Predictions of a model fitted to DFT for known or invented materials (not simulated directly).

ML-r2SCAN gives Ge–Sb–Te glass (19 at.% Ge, 14 at.% Sb and 67 at.% Te) (remark: a learned potential made the glass) a low-frequency dielectric constant of 35.4. ML-r2SCAN gives amorphous Ti84Ge16 oxide (remark: a learned potential made the glass) a low-frequency dielectric constant of 24.4. ML-r2SCAN predicts that BWZrOx glass (B:W:Zr = 46:37:17) (remark: a learned potential made the glass) has a low-frequency dielectric constant of 8.1. ML-r2SCAN predicts that SiCN glass (atomic ratio Si:C:N = 53:22:25, 2.359 g/cm3) (remark: a learned potential made the glass) has a low-frequency dielectric constant of 10.8. ML-r2SCAN gives ZrHfLaOx glass (Zr:Hf:La = 64:19:17) (remark: a learned potential made the glass) a low-frequency dielectric constant of 23.4. ML-r2SCAN gives amorphous B66Cr34 oxynitride with 54% N (remark: a learned potential made the glass) a low-frequency dielectric constant of 9.2. ML-r2SCAN predicts that SnAlInOx glass (Sn:Al:In = 44:44:12) (remark: a learned potential made the glass) has a low-frequency dielectric constant of 12.4. ML-r2SCAN predicts that Sc-Sr-O-N glass (cation ratio Sc:Sr = 56:44, N/(N+O) = 0.17) (remark: a learned potential made the glass) has a low-frequency dielectric constant of 17.0.